Estimated by a model fitted to DFT

| Formula | Functional | Remark | Ideal work of separation (W_sep) [J/m^2] |
|---|---|---|---|
| tetragonal Hf3Si2(100) on top of orthorhombic Ta3N5(001) | estimated r2SCAN+rVV10 | this method failed a lab check: work of separation | 2.95 |
| cubic YIr2(111) on top of tetragonal TmOI(001) | estimated r2SCAN+rVV10 | this method failed a lab check: work of separation | 1 |
| P4/mmm TiAlN2(001) [rock salt (100)] on Fm-3m LaMg3(110) | estimated r2SCAN+rVV10 | - | 1.7 |
| cubic ZrN(100) on top of trigonal MgCl2(0001) | estimated r2SCAN+rVV10 | this method failed a lab check: work of separation | 0.57 |